| Formula | Symmetry | Theory | Direct absorption onset at α = 10 μm⁻¹ [eV] |
|---|---|---|---|
| BaSiAgTe2AuS2 | C2 | ML-r²SCAN+rVV10 shifted to the HSE06 gap | 2.67 |
| Li4SeS3 | Pmn21 | ML-r²SCAN+rVV10 shifted to the HSE06 gap | 3.27 |
| AuInHfS3 | P2_1/m | ML-r²SCAN shifted to the HSE06 gap | 2.00 |
| Ge15H28C11N6O8 | P-1 | ML-r²SCAN+rVV10 shifted to the HSE06 gap | 4.62 |
| ScAg2BiS3O | P2_1 | ML-r²SCAN shifted to the HSE06 gap | 2.68 |
| Tl4CeY3S8 | R-3m | ML-r²SCAN+rVV10 shifted to the HSE06 gap | 4.76 |
| C4H10CaN2O5 | P-1 | ML-r²SCAN+rVV10 shifted to the HSE06 gap | 6.96 |
| Ba5P3SeO2 | P2_1/c | ML-r²SCAN+rVV10 shifted to the HSE06 gap | 1.81 |
| RaPbF4 | P4/nmm | ML-r²SCAN+rVV10 shifted to the HSE06 gap | 5.89 |
| BaU2O7 | I4/mmm | ML-r²SCAN+U shifted to the HSE06 gap | 4.49 |
| α-Bi4(P2Se6)3 | - | ML-r²SCAN+rVV10 shifted to the HSE06 gap | 2.55 |
| CaB4O6Cl2 | P-1 | ML-r²SCAN shifted to the HSE06 gap | 8.04 |
| Rb2Sn2WS9 | P-1 | ML-r²SCAN+rVV10 shifted to the HSE06 gap | 2.61 |
| Li5Co3F14 | P2_1/c | ML-r²SCAN+U shifted to the HSE06 gap | 4.77 |
| RbSiH5 | Ima2 | ML-r²SCAN shifted to the HSE06 gap | 5.12 |
| Ca4Ta3AlAs2O18 | C2/c | ML-r²SCAN shifted to the HSE06 gap | 5.95 |
| C8H8Br2Zr2OSTe | P-1 | ML-r²SCAN+rVV10 shifted to the HSE06 gap | 2.97 |
| Li2BaSnSe4 | I-42m | ML-r²SCAN+rVV10 shifted to the HSE06 gap | 3.63 |
| yttrium gallium borate (YGa3(BO3)4) | R32 | ML-r²SCAN shifted to the HSE06 gap | 7.63 |
| Tm3BPbSe3S3 | R3 | ML-r²SCAN shifted to the HSE06 gap | 2.99 |
| C5H18B9Sb | P-1 | ML-r²SCAN+rVV10 shifted to the HSE06 gap | 4.61 |
| La2AgInSe5 | Cmc2_1 | ML-r²SCAN+rVV10 shifted to the HSE06 gap | 2.63 |
| GeH4EuF3 | C2 | ML-r²SCAN+rVV10 shifted to the HSE06 gap | 2.70 |
| Co3ScO6 | C2/m | ML-r²SCAN shifted to the HSE06 gap | 4.20 |